{"formula": "Nb2Sb4O11", "sg": "P-1", "case": "Nb_i", "xc": "ML-HSE", "remark": "further charges may be stable", "(0/1−) defect level above the top of the valence band [eV]": 2.83}
{"formula": "amorphous SiO2/HfO2 with a mixed-oxide dipole layer (50% Pm, 50% Sr)", "xc": "ML-r²SCAN", "remark": "a learned potential made the glass; this method failed a lab check; the HfO2 is largely crystalline", "threshold-voltage change (ΔV_TH) [V]": -0.912}
{"formula": "WSb2O6", "sg": "Pc", "xc": "ML-HSE", "ε_∞": 5.09}
{"formula": "LiSrOF", "sg": "Pnma", "case": "(101) surface, from the bulk band edges", "xc": "ML-r²SCAN", "ionisation energy [eV]": 4.23}
{"formula": "Ag24(CO4)(AsO4)6(SeO4)", "sg": "R3", "xc": "ML-HSE", "estimated band-gap energy [eV]": 1.34}
{"formula": "Na2Zr2Hf5N8", "sg": "P-3m1", "xc": "ML-r²SCAN", "estimated band-gap energy [eV]": 0.00}
{"formula": "Ti6Ru6OsAl", "sg": "P2/c", "xc": "ML-r²SCAN", "shear modulus G [GPa]": 124}
{"formula": "Y2PdIr3", "sg": "R-3m", "xc": "ML-r²SCAN", "plasma frequency [eV]": 3.47}
{"formula": "Cd5TeS4", "sg": "I-4m2", "case": "O_S", "xc": "ML-r2SCAN+rVV10 with HSE06 band edges", "remark": "further charges may be stable", "(0/1−) defect level above the top of the valence band [eV]": 1.76}
{"formula": "non-crystalline Si0.11Se0.2S0.69", "xc": "ML-HSE", "remark": "a learned potential made the glass", "estimated gap without tail states [eV]": 3.05}
{"formula": "Li2CN2(101) deposited on BaO(100)", "xc": "ML-r2SCAN+rVV10 with HSE06 band edges", "VBM of the film relative to the substrate [eV]": -0.47}
{"formula": "FeCo(110) contact to KCl(100)", "xc": "ML-r2SCAN+rVV10 with HSE06 band edges", "remark": "this method failed a lab check", "n-type SBH [eV]": 2.45}
{"formula": "Td-MoTe2/ML WSi2N4", "xc": "ML-r2SCAN+rVV10 with HSE06 band edges", "remark": "this method failed a lab check", "n-type SBH [eV]": 1.68}
{"formula": "non-crystalline Ge0.34Sb0.25Te0.41", "xc": "ML-r2SCAN with HSE06's shift", "remark": "a learned potential made the glass; this method failed a lab check", "estimated E_g (Tauc) [eV]": 0.35}
{"formula": "PuS2O9", "sg": "I-43d", "case": "absolute temperature 300 K", "xc": "ML-r²SCAN", "lattice thermal conductivity κ_pure of isotopically pure material [W/(m K)]": 1.24}
{"formula": "non-crystalline Ge0.26As0.19Se0.45S0.1", "xc": "ML-r2SCAN+rVV10", "remark": "a learned potential made the glass", "modulus of elasticity [GPa]": 19.6}
{"formula": "In2Ru2Pb3O8", "sg": "Immm", "xc": "ML-r2SCAN+rVV10", "shear modulus G [GPa]": 48.1}
{"formula": "Zr9Ga2SiN15", "sg": "C2/c", "xc": "ML-r²SCAN", "estimated band-gap energy [eV]": 0.00}
{"formula": "La4Cr3AgN3", "sg": "C2/m", "xc": "ML-r2SCAN+rVV10", "shear modulus G [GPa]": 43.8}
{"formula": "Pt2Bi", "sg": "P63/mmc", "case": "(0001) surface", "xc": "ML-r²SCAN", "surface formation energy [J/m^2]": 0.76}
{"formula": "a-Zr0.38Ni0.25Ir0.12B0.25", "xc": "ML-r²SCAN", "remark": "a learned potential made the glass", "density ρ [g/cm3]": 8.59}
{"formula": "Rb2ZnGeTe4", "sg": "P21", "case": "at 300 K", "xc": "ML-r2SCAN+rVV10", "lattice thermal conductivity κ_pure of isotopically pure material [W/(m K)]": 0.45}
{"formula": "BiYO3", "sg": "C2/c", "case": "(20-1) face, from the bulk band edges", "xc": "ML-r²SCAN", "ionisation energy [eV]": 5.49}
{"formula": "Zn3BeSe4", "sg": "I-42m", "xc": "ML-r2SCAN+rVV10, quasi-harmonic to first order", "α_V/3 at room temperature (r2SCAN) [×10⁻⁶ K⁻¹]": 7.8}